According to an ML model of a dielectric-dependent hybrid with spin–orbit coupling, the NaNbO₃/K₀.₅Ag₀.₅TaO₃ heterojunction on LSAT(001) (remark: this method failed a lab check) has a VBO (NaNbO₃ relative to K₀.₅Ag₀.₅TaO₃) of -0.58 eV.
At the ML model of a dielectric-dependent hybrid with spin–orbit coupling level, NaTaO3/YScO3 on La0.5Bi0.5Al0.5Sc0.5O3(001) (remark: this method failed a lab check) shows a VBO (NaTaO₃ relative to YScO₃) of -0.28 eV.
According to an ML model of a dielectric-dependent hybrid with spin–orbit coupling, the β-(Al₀.₂₅Ga₀.₇₅)₂O₃/β-(Al₀.₇₅In₀.₂₅)₂O₃ heterojunction on β-Al₀.₅In₀.₅GaO₃(001) (remark: this method failed a lab check) has a VBO (β-Al₀.₅Ga₁.₅O₃ relative to β-Al₁.₅In₀.₅O₃) of 0.37 eV.
According to an ML model of a dielectric-dependent hybrid with spin–orbit coupling, the SrSnO₃/CaHfO₃ heterojunction on AgNbO₃(001) (remark: this method failed a lab check) has a VBO (SrSnO₃ relative to CaHfO₃) of -0.42 eV.
According to an ML model of a dielectric-dependent hybrid with spin–orbit coupling, β-Al0.75Ga1.25O3/β-AlGaO3 on β-In0.25Ga1.75O3(010) (remark: this method failed a lab check) has a VBO (β-Al₀.₇₅Ga₁.₂₅O₃ relative to β-AlGaO₃) of 0.03 eV.
According to an ML model of a dielectric-dependent hybrid with spin–orbit coupling, the β-(Al₀.₂₅Ga₀.₇₅)₂O₃/β-(Al₀.₆₂₅Ga₀.₃₇₅)₂O₃ heterojunction on β-Ga₂O₃(−201) (remark: this method failed a lab check) has a VBO (β-Al₀.₅Ga₁.₅O₃ relative to β-Al₁.₂₅Ga₀.₇₅O₃) of 0.25 eV.
According to an ML model of a dielectric-dependent hybrid with spin–orbit coupling, the AgTa₀.₂₅Sb₀.₇₅O₃/Ba₀.₅Ca₀.₅TiO₃ heterojunction on BiSc₀.₇₅In₀.₂₅O₃(001) (remark: this method failed a lab check) has a VBO (AgTa₀.₂₅Sb₀.₇₅O₃ relative to Ba₀.₅Ca₀.₅TiO₃) of 0.17 eV.
According to an ML model of a dielectric-dependent hybrid with spin–orbit coupling, the LaScO₃/KTa₀.₅Sb₀.₅O₃ heterojunction on SrTiO₃(001) (remark: this method failed a lab check) has a VBO (LaScO₃ relative to KTa₀.₅Sb₀.₅O₃) of 0.65 eV.
According to an ML model of a dielectric-dependent hybrid with spin–orbit coupling, the CaGeO₃/LaAl₀.₅In₀.₅O₃ heterojunction on KNbO₃(001) (remark: this method failed a lab check) has a VBO (CaGeO₃ relative to LaAl₀.₅In₀.₅O₃) of -0.03 eV.
At the ML model of a dielectric-dependent hybrid with spin–orbit coupling level, the Ba₀.₅Ca₀.₅SnO₃/Sr₀.₅Pb₀.₅Sn₀.₅Ti₀.₅O₃ heterojunction on CaZr₀.₇₅Ti₀.₂₅O₃(001) (remark: this method failed a lab check) shows a VBO (Ba₀.₅Ca₀.₅SnO₃ relative to Sr₀.₅Pb₀.₅Sn₀.₅Ti₀.₅O₃) of -1.59 eV.
At the ML model of a dielectric-dependent hybrid with spin–orbit coupling level, Sr0.5Ca0.5HfO3/LaSc0.5In0.5O3 on SrTiO3(001) (remark: this method failed a lab check) shows a VBO (Sr₀.₅Ca₀.₅HfO₃ relative to LaSc₀.₅In₀.₅O₃) of -0.49 eV.
At the ML model of a dielectric-dependent hybrid with spin–orbit coupling level, the β-(Al₀.₃₇₅Ga₀.₆₂₅)₂O₃/β-Sc₁.₅In₀.₂₅Bi₀.₂₅O₃ heterojunction on β-Al₀.₇₅In₀.₂₅GaO₃(001) (remark: this method failed a lab check) shows a VBO (β-Al₀.₇₅Ga₁.₂₅O₃ relative to β-Sc₁.₅In₀.₂₅Bi₀.₂₅O₃) of -0.74 eV.
At the ML model of a dielectric-dependent hybrid with spin–orbit coupling level, the KNb₀.₇₅Sb₀.₂₅O₃/K₀.₅Na₀.₅SbO₃ heterojunction on LaScO₃(001) (remark: this method failed a lab check) shows a VBO (KNb₀.₇₅Sb₀.₂₅O₃ relative to K₀.₅Na₀.₅SbO₃) of 0.24 eV.
At the ML model of a dielectric-dependent hybrid with spin–orbit coupling level, Sr0.5Pb0.5Zr0.5Sn0.5O3/PbSnO3 on BaTiO3(001) (remark: this method failed a lab check) shows a VBO (Sr₀.₅Pb₀.₅Zr₀.₅Sn₀.₅O₃ relative to PbSnO₃) of 0.15 eV.
At the ML model of a dielectric-dependent hybrid with spin–orbit coupling level, the La₀.₅Y₀.₅ScO₃/La₀.₅Bi₀.₅GaO₃ heterojunction on La₀.₅Bi₀.₅Al₀.₅Sc₀.₅O₃(001) (remark: this method failed a lab check) shows a VBO (La₀.₅Y₀.₅ScO₃ relative to La₀.₅Bi₀.₅GaO₃) of -0.65 eV.
At the ML model of a dielectric-dependent hybrid with spin–orbit coupling level, the SrSnO₃/KTa₀.₂₅Nb₀.₇₅O₃ heterojunction on BaSnO₃(001) (remark: this method failed a lab check) shows a VBO (SrSnO₃ relative to KTa₀.₂₅Nb₀.₇₅O₃) of -0.69 eV.
At the ML model of a dielectric-dependent hybrid with spin–orbit coupling level, KTa0.5Nb0.5O3/Ba0.5Pb0.5TiO3 on SrZr0.75Ge0.25O3(001) (remark: this method failed a lab check) shows a VBO (KTa₀.₅Nb₀.₅O₃ relative to Ba₀.₅Pb₀.₅TiO₃) of -0.64 eV.
According to an ML model of a dielectric-dependent hybrid with spin–orbit coupling, the β-(In₀.₂₅Ga₀.₇₅)₂O₃/β-Al₁.₂₅In₀.₅Ga₀.₂₅O₃ heterojunction on β-Al₀.₅In₀.₂₅Ga₁.₂₅O₃(010) (remark: this method failed a lab check) has a VBO (β-In₀.₅Ga₁.₅O₃ relative to β-Al₁.₂₅In₀.₅Ga₀.₂₅O₃) of 0.19 eV.
At the ML model of a dielectric-dependent hybrid with spin–orbit coupling level, the Y₀.₅Bi₀.₅Sc₀.₇₅Lu₀.₂₅O₃/KNbO₃ heterojunction on PbSnO₃(001) (remark: this method failed a lab check) shows a VBO (Y₀.₅Bi₀.₅Sc₀.₇₅Lu₀.₂₅O₃ relative to KNbO₃) of 0.54 eV.
According to an ML model of a dielectric-dependent hybrid with spin–orbit coupling, the SrZr₀.₅Sn₀.₅O₃/CaSnO₃ heterojunction on PbHf₀.₂₅Sn₀.₇₅O₃(001) (remark: this method failed a lab check) has a VBO (SrZr₀.₅Sn₀.₅O₃ relative to CaSnO₃) of 0.02 eV.
At the ML model of a dielectric-dependent hybrid with spin–orbit coupling level, the Ca₀.₅Pb₀.₅Hf₀.₅Ti₀.₅O₃/KTaO₃ heterojunction on NdGaO₃(001) (remark: this method failed a lab check) shows a VBO (Ca₀.₅Pb₀.₅Hf₀.₅Ti₀.₅O₃ relative to KTaO₃) of 1.54 eV.
According to an ML model of a dielectric-dependent hybrid with spin–orbit coupling, AgNbO3/BiGa0.5In0.5O3 on PbHf0.75Ti0.25O3(001) (remark: this method failed a lab check) has a VBO (AgNbO₃ relative to BiGa₀.₅In₀.₅O₃) of 0.04 eV.
At the ML model of a dielectric-dependent hybrid with spin–orbit coupling level, the LaGa₀.₅Sc₀.₅O₃/LaScO₃ heterojunction on SrTiO₃(001) (remark: this method failed a lab check) shows a VBO (LaGa₀.₅Sc₀.₅O₃ relative to LaScO₃) of -0.12 eV.
At the ML model of a dielectric-dependent hybrid with spin–orbit coupling level, the β-(Al₀.₂₅Ga₀.₇₅)₂O₃/β-Al₀.₅In₀.₂₅Ga₁.₂₅O₃ heterojunction on β-Al₀.₂₅Ga₁.₇₅O₃(001) (remark: this method failed a lab check) shows a VBO (β-Al₀.₅Ga₁.₅O₃ relative to β-Al₀.₅In₀.₂₅Ga₁.₂₅O₃) of -0.05 eV.